Estimates, from a fitted model

Likewise, Hg2.7Cd0.3S2I2 possesses an ML-estimated energy gap of 1.9 electron volts.
Likewise, Sr0.98Eu0.02Al4O7 possesses an ML-estimated energy gap of 6.1 electron volts.
Likewise, Tb2V2Te3O11 possesses an ML-estimated energy gap of 2.5 electron volts.
Likewise, GeRb3S3 possesses an ML-estimated energy gap of 3.2 electron volts.
Likewise, Ag2In2S6Si (Cc) possesses an ML-estimated energy gap of 2.0 electron volts.
Likewise, RbPb0.25Mg0.75CO3F possesses an ML-estimated energy gap of 6.3 electron volts.